Surrogate-model predictions

Formula	Space group	Case	Method	Remark	Result
quartz (SiO2)	P3221	F replacing an O atom next to Te in place of one O atom	surrogate HSE06	-	energy gain upon F_O(+1) + Te_O(+1) → F_O–Te_O(+2) -0.09 eV
zinc-blende ZnTe	-	F_Te-H_i complex	ML-estimated HSE06	shallow levels aren't counted	ε(0/-2) above the valence band maximum 2.03 eV
GaAs	F-43m	O_i in the 0 charge state, zinc-blende	ML-estimated r2SCAN	-	activation energy for migration 1.94 eV
Al2O3	-	vacancy-assisted Nb on Al sites (with V_Al) [-1], corundum	ML-estimated r2SCAN	-	rate-limiting migration barrier 2.76 eV